Estimates, from a fitted model

For each compound: ML-estimated bulk modulus [gigapascals]; ML-estimated shear modulus G [GPa]; ML-estimated highest phonon frequency [cm-1]; ML-estimated melting point [K]
PtRb2Br6 13.9 7.0 240 797
GdLaO3 135 65 580 2516
TaSi2O2 161 96 690 1783
ZrBe1.92H0.08 120 88 750 1795
Cd0.9Mg0.1 48.3 16.8 170 597
NiZnGaN4 132 58 990 1223
CrZrTe3 38.9 22.1 250 1406
cubic Pb2Er2O7 (Fd-3m) 169 75 680 1849
Ag3As 86 23.0 160 915
BaRbP3O9 39.2 22.4 1200 1201
NbV3 166 40.8 300 2003
Hg9AgZnS6F9 51 16.6 470 839
Pb3Nb2BaO9 67 37.8 810 1415
Eu2Ge2O7 123 51 850 1757
BeO11Ru4 195 82 860 1428
CeTiRh 95 22.0 260 1326
Sc2MnO4 172 67 650 2278
BaN 32.2 17.3 1000 1139
V0.8924Ca0.0776Sb2 82 41.1 260 1264
GdNi2.49Co0.51 118 48.9 270 1447
Co4P12Se 155 117 490 1531
Zn3I0.0098Br0.9702O0.05 40.5 18.0 270 785
SrSi3 60 39.8 410 1228
K1.32Na0.68MgC2O6 56 30.5 1400 1030